Machine-learning estimates, not calculations

1. 4H-SiC, B replacing Si next to Zn replacing Si: surrogate HSE06 binding energy (positive if they attract) (B_Si(0) + Zn_Si(0) → B_Si–Zn_Si(0)) 0.57 eV